compound; space group; case; method; remark; result
NaBaPoBr; P4/nmm; -; ML-r²SCAN; -; predicted energy band gap 2.33 eV
AgIn2PSe2; I-4m2; bismuth atom occupying a selenium lattice site, in the growth that favours it most; ML-r2SCAN+rVV10 with HSE06 band edges; further charges may be stable; defect formation enthalpy with the Fermi energy at midgap 1.64 eV
amorphous Al2O3 covered by largely disordered HfNb, interfacial oxygen 2 nm⁻²; -; -; ML-r²SCAN; "a learned potential made the glass; this method failed a lab check"; effective gate work function φm,eff 3.69 eV
SiSe2; P21/c; P on Se's site; ML-HSE06; further charges may be stable; (+/0) defect level above the top of the valence band 0.69 eV
ZnSiSb2; I-42d; (001) surface, from the bulk band edges; ML-r²SCAN; -; ionization potential 4.80 eV
CsPO2Se; P21/c; -; ML-r²SCAN; -; me* 0.57 m₀
Cmcm Ta3N5(110) on C2/m Ga2O3(100); -; -; ML-r2SCAN+rVV10 with HSE06 band edges; -; VBO (Ta3N5 − Ga2O3) 2.15 eV
ordered Ti3Cu4Re2Mo1.5W1.5; R3m; -; ML-r²SCAN; -; formation enthalpy -0.15 eV per atom
B5As3Se3; Pmm2; -; ML-r²SCAN; -; average lattice thermal conductivity κL at room temperature without isotope scattering (Boltzmann transport equation, r2SCAN) 97 W/(m K)
Mg2Zr4Rh3Au2; P1; -; ML-r²SCAN; -; formation enthalpy -0.68 eV per atom
Sr16Pa4Mn4O29; P1; -; ML-HSE06; -; electronic dielectric constant 3.72
Sn2Hg3Bi10O25; P43212; (001) surface; ML-r2SCAN+rVV10; -; ionization potential 5.41 eV